Estimates, from a fitted model

For each compound: ML-estimated melting point [K]; ML-estimated hardness [GPa]; ML-estimated volume per atom [Å³]; ML-estimated formation enthalpy [eV/atom]
Y$_5$S$_7$ 1916 3.55 22.9 -2.4
GdNiGe 1623 5.0 18.14 -0.79
KAsH6 407 1.09 13.65 -0.03
HgEuGeS$_4$ (Ama2) 1166 1.87 24.1 -1.0
C$_2$LuRh 1948 9.4 12.38 -0.45
CaSbF7 881 1.76 16.40 -3.0
MgLiF$_3$ 1185 2.86 9.81 -3.6
SbF$_5$ (P6$_3$/mmc) 350 1.41 15.18 -2.3